# Approximate values from a learned model for known or invented materials

When TaZnNi$_2$(001) surface (Pmmn, orthorhombic) is calculated with an ML model of the study of adsorption in HSE06 (starting from r2SCAN's structures), the adsorption energy of H by HSE06 is -0.66 eV.